Machine-learning estimates for real and hypothetical materials.

With ML-r²SCAN, we obtain for the interchange of one Zr atom and one Sb atom in Zr2SbBiS4 [Pmn2_1] (charge: 0) a formation energy of a pair of neighbouring anti-site defects of 2.6 eV.

Calculations on MnMg35O36 [Cm] with ML-r²SCAN yield a formation enthalpy of -2.9 eV atom⁻¹.

Calculations on NdLaGe2 [R-3m] with ML-r²SCAN+rVV10 yield a bulk modulus K of 70 GPa.

With an ML model of a dielectric-dependent hybrid with spin–orbit coupling, we obtain for the junction between CaSnO3 and YAlO3, pseudomorphic on SrTiO3(001) (remark: this method failed a lab check) a valence band discontinuity ΔEv (positive if higher in CaSnO3) of -0.6 eV.

Calculations on Ta2Ca3O8(001) surface [C2/m] (from the bulk band edges) with ML-HSE yield a valence band maximum below the vacuum level of 6.4 eV.

Calculations on the AlGaAs2(110)–TaNi2 interface with ML-r²SCAN yield an interfacial energy of 1.1 J m-2.

Calculations on amorphous Si31P42Se27 with ML-r²SCAN+rVV10 (remark: a learned potential made the glass) yield an energy of formation ΔEf of -0.1 eV atom⁻¹.

With ML-r²SCAN+rVV10, we obtain for RbMgAsO4·6H2O [Pmn21] a hole effective mass mh* of 20 mₑ.

With ML-r²SCAN+rVV10 with HSE06 band edges, we obtain for SiO2(001) (P4_12_12) covered by La10Si8O3(10-10) (remark: this method failed a lab check) a barrier height ΦBn of 2.5 eV.

With ML-r²SCAN, we obtain for InAsSe(100) surface [Pbam] a valence band maximum below the vacuum level of 5.6 eV.

Calculations on ordered Ca0.75Sr0.25Te [Cmcm] with ML-r²SCAN+rVV10 yield a formation enthalpy of -1.9 eV atom⁻¹.

With ML-r²SCAN+rVV10, we obtain for Sn3Mg4Sr2As6 [P-31m] a formation enthalpy of -0.7 eV atom⁻¹.

Calculations on the ScN(100)/ZrS2(0001) heterojunction with ML-r²SCAN+rVV10 with HSE06 band edges yield a valence band discontinuity ΔEv (positive if higher in ScN) of 1.2 eV.

Calculations on Sc6SiP2Te3 [C2/m] with ML-r²SCAN yield an estimated bandgap of 0.0 eV.

Calculations on a-Al2O3 covered by WPt with ML-r²SCAN (remark: a learned potential made the glass) yield an unrelaxed work of adhesion of 1.8 J m-2.

Calculations on Th2Ge3Sb [Amm2] with ML-r²SCAN yield an unscreened plasma frequency ωp from the r²SCAN functional of 3.6 eV.

Calculations on amorphous As30Ag33Se37 with ML-r²SCAN+rVV10 (remark: a learned potential made the glass) yield a volumetric mass density of 6.3 g/cm3.

With ML-r²SCAN+rVV10, we obtain for amorphous Si8Te43S49 (remark: a learned potential made the glass) an energy of formation ΔEf of 0.0 eV atom⁻¹.

With ML-r²SCAN, with HSE06's ε∞, we obtain for MoGd2O6 [C2/c] an εs of 18.

Calculations on RhNb2Ta(100) surface [P4_2/mmc] with ML-r²SCAN yield a surface energy of 2.7 J m-2.

Calculations on ordered Zr0.5Ti0.5Co(112) surface [P4/mmm] with ML-r²SCAN yield an electron work function of 3.7 eV.

Calculations on BaZn11 [I41/amd] with ML-r²SCAN yield an ωp of 3.7 eV.

With ML-r²SCAN+rVV10, we obtain for the Na(110)/TiO2-terminated BaTiO3(001) interface (remark: this method failed a lab check) a reversible work per unit area to separate the interface into two free surfaces of 1.4 J m-2.

Calculations on Ni5Sb2(112) surface [C2/m] with ML-r²SCAN yield a surface energy of 1.2 J m-2.

Calculations on YAgLi2Br6 [C2] with ML-r²SCAN+rVV10 yield a hole effective mass mh* of 2.0 mₑ.

Calculations on amorphous B6As3Ti70S21 with ML-r²SCAN+rVV10 (remark: a learned potential made the glass) yield a volumetric mass density of 4.6 g/cm3.

Calculations on a N-on-Al antisite in ordered In0.125Al0.875N [Cm] with ML-r²SCAN with HSE06 band edges (remark: further charges may be stable) yield a (0/-) charge transition level above the VBM of 2.5 eV.

Calculations on a-Al2O3 covered by crystalline TaTi with ML-r²SCAN (remark: a learned potential made the glass; this method failed a lab check) yield a Φm,eff of 3.8 eV.

With ML-r²SCAN+rVV10, we obtain for SrSiS3 [P2/m] a hole effective mass mh* of 1.5 mₑ.

Calculations on In0.625Al0.1875Ga0.1875As/Al0.625Ga0.375As0.6875P0.3125 on GaP(001) with ML-HSE06 with spin–orbit coupling (remark: this method failed a lab check) yield a valence band discontinuity ΔEv (positive if higher in In0.625Al0.1875Ga0.1875As) of 0.7 eV.

With ML-r²SCAN+rVV10 with HSE06 band edges, we obtain for the ML ZrNCl/RhTe2 interface (remark: this method failed a lab check) a barrier height ΦBn of 0.5 eV.

With ML-r²SCAN, we obtain for Co2Mg6Hf [P4/mmm] an estimated bandgap of 0.0 eV.